Approximate values from a learned model for possibly hypothetical materials (not calculations):

[ML-r2SCAN meta-GGA] Au3In contact to InP(110): interface energy = 0.40 J/m^2
[ML-r2SCAN meta-GGA] AgZn contact to GaN(10-10): interface energy = 1.37 J/m^2
[ML-r2SCAN meta-GGA] YAg contact to GaP(110): interface energy = -1.29 J/m^2
[ML-r2SCAN meta-GGA] TiPdGe on GaAs(001): interface energy = 0.79 J/m^2
[ML-r2SCAN meta-GGA] VIr3 contact to F-terminated diamond(001): interface energy = -1.15 J/m^2
[ML-r2SCAN meta-GGA] Ca5Si3 contact to diamond(001): interface energy = 3.74 J/m^2
[ML-r2SCAN meta-GGA] TaAl3 contact to ZnS(001): interface energy = 0.89 J/m^2
[ML-r2SCAN meta-GGA] LaOs2 contact to AlN(000-1): interface energy = 1.42 J/m^2
[ML-r2SCAN meta-GGA] Hf2Si contact to GaAs(001): interface energy = 0.53 J/m^2
[ML-r2SCAN meta-GGA] Pd3P contact to Ge(001): interface energy = 0.39 J/m^2
[ML-r2SCAN meta-GGA] BaGe6 contact to 3C-SiC(001): interface energy = 1.22 J/m^2
[ML-r2SCAN meta-GGA] LaTe on GaP(001): interface energy = 0.33 J/m^2